{"compound": "VGe2/ZnO(000-1) Schottky contact", "method": "ML-r²SCAN", "interface energy per unit area [J m⁻²]": 0.92}